We used a machine-learned model to estimate what the named method would give for every value below; these are not calculations or measurements. Some random noise has been added.

When C on the P sublattice paired with Sn occupying one In site at nearest-neighbour distance in zinc-blende InP is treated with ML-estimated HSE06, the defect binding energy (pair and separate parts all uncharged, positive means bound) is 1.6 eV.
In this work, the neutral complex binding energy for C occupying one As site immediately neighbouring the Cu interstitial in AlAs at the ML-estimated HSE06 level is about 1.6 eV.
[ML-estimated HSE06] The neutral-state binding energy for substitutional Na on the W site with Cl at a site normally held by Se as its nearest neighbour in bulk 2H-WSe2 is 2.12 eV.
Our ML-estimated HSE06 estimate of the defect-pair binding energy (all species neutral, positive for attraction) for an interstitial B atom in the first coordination shell of Ru at an interstitial site in 4H-SiC is about 2.0 eV.
The defect-defect binding energy that ML-estimated HSE06 assigns to Ta at an interstitial site as a nearest neighbour of substitutional Cl on the O site in ZrSiO4 (remark: all defects neutral) is -0.6 eV.
Evaluating the pair dissociation energy (energy needed to split the neutral pair into isolated neutral defects) for a complex of H at an interstitial site and an extra Ag atom between lattice sites at nearest-neighbour separation in tetragonal SrTiO3 with ML-estimated HSE06 gives about 0.58 eV.
Here the defect-pair binding energy (all species neutral, positive for attraction) for Fe occupying one B site as a nearest neighbour of one Cu atom in an interstitial position in cubic BN is given by ML-estimated HSE06 as 2.7 eV.
We report the ML-estimated HSE06 defect-pair binding energy (all species neutral, positive for attraction) for substitutional Nb on the Sc site and one Cu atom in an interstitial position in adjacent positions in the bixbyite Sc2O3 lattice as -0.1 eV.
The ML-estimated HSE06 value of the binding energy (energy released when two neutral defects form a neutral pair) for Y2O3 (Ia-3) with Mo on the Y sublattice sitting right next to an interstitial Mn atom is 3.2 eV.
Checked the ML-estimated HSE06 binding energy (energy released when two neutral defects form a neutral pair) for a single Cl atom replacing O and substitutional Te on the O site in adjacent positions in the ZrSiO4 (I41/amd) lattice and got 0.0 eV.
[ML-estimated HSE06] The binding energy (separated minus paired, all defects neutral) for Cu substituting for Ge adjacent to a single Co interstitial in rutile GeO2 is 4.6 eV.
Using ML-estimated HSE06, we find that the pair binding energy for one Cl atom in place of a host O atom directly beside one C atom in place of a host O atom in cuprite Cu2O (remark: all defects neutral) is 2.5 eV.
